# A fitted model's guesses

| formula | functional | interfacial energy σ [J/m^2] |
|---|---|---|
| ScPt on AlGaN2(0001) | ML-r2SCAN | 0.60 |